Estimates, from a fitted model

Similarly, the ML-estimated volume per atom of Sc3YO is 17.77 Å³.

The ML-estimated volume per atom of Mn2Ta2O6F is generally given as 13.0 Å³.

The ML-estimated linear thermal expansion coefficient of AlFe2Si at room temperature is 10.5 10⁻⁶ K⁻¹.

The ML-estimated band gap energy of MgFe3.84Co0.16NiO8 is 2.0 eV.

The ML-estimated elastic constant C44 of CdO0.95S0.05 is close to 57 GPa.

At room temperature the ML-estimated C_11 of La2Tb3In6 is approximately 107 GPa.

We take the ML-estimated second-order elastic constant C12 of Cr0.55Pt0.45Nb2 to be 143 GPa.

Note that the room-temperature ML-estimated formation enthalpy per atom of KSrF4 is -3.25 eV/atom.